ML estimates for known or invented materials (not first-principles results).

ML-r2SCAN+rVV10 with HSE06 band edges predicts that P63/mmc BN(0001) on Cmcm Ta3N5(023) has a VBO (BN − Ta3N5) of -0.68 eV.
ML-r2SCAN+rVV10 gives Ba4Ca2S18Ti3V3 (I4mm, tetragonal) a mean κ_lat at room temperature with no phonon–isotope scattering (r2SCAN phonon BTE) of 0.96 W/m-K.
ML-r2SCAN with HSE06 band edges predicts that PdGa5/AlN (0001) (remark: this method failed a lab check) has an n-type barrier height of 2.50 eV.
ML-r2SCAN+rVV10 with HSE06 band edges gives R-3m KLaO2(0001) on C2/m Gd3BiO3(001) (remark: 4f levels left out) a VBO (KLaO2 − Gd3BiO3) of -2.97 eV.
ML-r2SCAN+rVV10 gives amorphous Si0.61Ti0.28Ba0.11O1.89 (remark: a learned potential made the glass) a material density of 3.01 g/cm3.
ML-DFT-r2SCAN predicts that B in hcp Co at 550 K has a GB segregation free energy of -1.32 eV.
ML-r2SCAN+rVV10 predicts that a neutral missing nitrogen atom in NSr (P-62m, hexagonal) (N-rich) has a defect formation energy of 1.38 eV.
ML-DFT-r2SCAN predicts that a neutral missing nitrogen atom in C8N30Si8Zr29 (P-3m1, trigonal) (N-rich) has a defect formation energy of 2.05 eV.